| Crystal | Symmetry | System | Functional | Remark | Trap level E_t − E_v (+1/0) [eV] |
|---|---|---|---|---|---|
| Ca2In2Te3 | R-3m | Sn on In's site | ML-DFT-HSE06 | further charges may be stable | 0.35 |